Approximate values from a learned model for known or invented materials (not calculations):

We ran ML-r2SCAN on Al4 As4 Te1 Zn1 in Cc and found that its electronic permittivity by r2SCAN is 8.4.
We ran ML-r2SCAN on the (011) surface of Hf2Mg5Zn in Pnma and found that its work function is 3.65 eV.
We ran ML-r2SCAN on Ba3B2N4 in Pnna (remark: without LO-TO splitting) and found that its highest zone-center phonon is 1674 cm-1.
We ran ML-r2SCAN+rVV10 with HSE06 band edges on monolayer WSi2N4 in contact with PdTe2 (remark: this method failed a lab check) and found that its electron barrier is 1.73 eV.
We ran an ML model of a dielectric-dependent hybrid + SOC on SrSnO3/LaScO3, strained to GdScO3 (001) (remark: this method failed a lab check) and found that its hole barrier from the first layer into the second is -0.79 eV.
We ran an ML model of the study of a defect (r2SCAN+rVV10, against HSE06's band edges) on a Zr_Na center in Ge4 Li1 Na1 O9 in Pca21 (remark: further charges may be stable) and found that its defect's formation energy in mid-gap, under the growth that favours it is 0.71 eV.
When monolayer MoTe2 in contact with Zr (0001) is calculated with ML-r2SCAN+rVV10, the unrelaxed work of separation is 1.67 J/m².
We ran ML-r2SCAN with HSE06 band edges on the ZrMo2/AlGaN2 (10-10) interface (remark: this method failed a lab check) and found that its electron barrier is 1.65 eV.
We ran ML-r2SCAN on ordered Al5.5Ga1.5BN8 in P-1 and found that its hole mass is 2.46 m_e.
We ran ML-r2SCAN on Be2 Mg1 O8 P2 in P21 and found that its predicted band gap is 6.62 eV.
We ran ML-r2SCAN on a neutral Va_N center in Al3 C1 Ge1 N3 in P3m1 (N-rich) and found that its formation energy is 5.02 eV.
When amorphous Al2O3 with a Ta3Sc metal gate is calculated with ML-r2SCAN (remark: a learned potential made the glass; this method failed a lab check), the effective work function is 3.58 eV.
We ran ML-HSE06 + SOC on Al0.125Ga0.875As0.5625Sb0.4375/AlAs, strained to GaP (001) (remark: this method failed a lab check) and found that its electron barrier from the first layer into the second is -0.27 eV.
When the ZrNi2Ga/AlGaN2 (10-10) interface is calculated with ML-r2SCAN, the interface energy is 0.68 J/m².
When amorphous Al2O3 with a largely disordered BaW metal gate, with 4.5 O/nm² at the interface is calculated with ML-r2SCAN (remark: a learned potential made the glass; this method failed a lab check), the effective work function is 2.94 eV.
We ran ML-r2SCAN on a neutral Va_Al center in Ag1 Al2 Ni1 in P-3m1 (Al-rich) and found that its formation energy is 2.23 eV.
When KSb4Se8 in Cmmm is calculated with ML-HSE06, the predicted band gap is 0.00 eV.
We ran ML-r2SCAN on the (312) facet of Na3 O12 Sr1 Ta4 in Im-3 and found that its surface energy is 1.36 J/m2.
When Ag1 B1 Rb1 Se1 Te3 in P21/c is calculated with ML-r2SCAN, the shear modulus is 7.7 GPa.
When NaRhO2 (10-14) (R-3m) deposited on Mg2Ge (110) (Fm-3m) is calculated with ML-r2SCAN+rVV10 with HSE06 band edges, the valence offset (film less substrate) is -1.39 eV.
When Sm6Mg2Cr2Te7S7 in Cc is calculated with ML-r2SCAN, the formation energy is -1.65 eV/atom.
When TiAl (101)/B-terminated aluminium diboride-type MgB2 (0001) is calculated with ML-r2SCAN+rVV10 (remark: this method failed a lab check), the work of separation is 5.57 J/m².
When the (010) surface of SnTi3N in Pmn21 is calculated with an ML model of the study of adsorption in HSE06 (starting from r2SCAN's structures), the adsorption energy of H by HSE06 is -1.11 eV.
We ran an ML model of the study of a defect (r2SCAN, against HSE06's band edges) on a F_O center in O12 Pb1 Tl4 U3 in Im-3m (remark: further charges may be stable) and found that its defect's formation energy in mid-gap, under the growth that favours it is 0.18 eV.
We ran ML-r2SCAN+rVV10 on a-Ge0.51Si0.4Ti0.09Ox (remark: a learned potential made the glass) and found that its Young's modulus is 51.7 GPa.
When the (20-1) facet of Cu1 O12 P4 Zn1 in C2/c is calculated with ML-r2SCAN, the ionization potential is 8.04 eV.
When an amorphous Ti0.8La0.2Se1.63N0.18 gate dielectric on 4H-SiC is calculated with ML-r2SCAN with hybrid band edges (remark: a learned potential made the glass; this method failed a lab check), the electron barrier is 0.00 eV.
When a Va_Zn center in Ba1 P2 Zn2 in Pnma (in the growth that favours it most) is calculated with ML-r2SCAN with HSE06 band edges (remark: further charges may be stable), the formation energy with Fermi level in mid gap is 0.58 eV.
When GdZrCu4Si4 in P4/mmm is calculated with ML-r2SCAN, the shear modulus is 83 GPa.
We ran ML-HSE06 on Br10 Cl1 Mn1 Mo2 Tl3 in P-1 and found that its electronic permittivity is 4.68.
We ran ML-r2SCAN on amorphous HfO2 with a crystalline Ta3Nb metal gate (remark: a learned potential made the glass; this method failed a lab check) and found that its effective work function is 3.76 eV.
When a dilute Pb solute in body-centered cubic Ta is calculated with ML-r2SCAN, the heat of solution from its element is 0.57 eV.